Values estimated by a neural network for possibly hypothetical materials (not simulated directly)

At the ML-r²SCAN level, As2 In1 Li2 Rb1 [P-3m1] shows an effective hole mass of 0.53 m₀. At the ML-r²SCAN level, As6 P2 Zr1 [P6/mmm] shows an elastic shear modulus of 18.1 GPa. According to ML-HSE06 with spin-orbit coupling where it matters, averaged at 300 K, over all directions, ordered BaSnAs1.5P0.5 [C2] has a HSE06 mean hole effective mass mh* of 0.39 m₀. At the ML-r2SCAN+rVV10 level, L12 CuAu3(110) on tetragonal LaOBr(001), lattice match 2 (remark: this method failed a lab check) shows a work of separation per unit area of 0.46 J m-2. According to ML-r²SCAN, Nb1 Ti5 [Amm2] has an intraband plasma frequency of 3.07 eV. At the ML-r2SCAN+D3 level, glassy As14Si11Te75 (remark: a learned potential made the glass) shows an energy of formation per atom of 0.09 eV atom⁻¹. According to ML-HSE06, Zn on Ce's site in Ce2ZnN3 [C2/c] (remark: further charges may be stable) has a donor level (+/0) above Ev of 0.32 eV. According to ML-r²SCAN, Ba1 Ge3 Hf2 Mn1 O12 [P2_12_12_1] has a bulk modulus B0 of 102 GPa. At the ML model of the study of adsorption in HSE06 (starting from r2SCAN's structures) level, pyrochlore Y2V2O7(111) shows an O adsorption energy (HSE06) of 0.32 eV. According to ML-r²SCAN, O72 Se1 W5 Y36 [P-1] has an E_f of -3.56 eV atom⁻¹. According to ML-r2SCAN+rVV10, the (110) surface of Ba3AsSe [Pm-3m] has a vacuum work function of 2.18 eV. According to ML-r2SCAN+rVV10, the CoSi2(111)–monolayer BiOI interface has a rigid work of separation of 0.28 J m-2.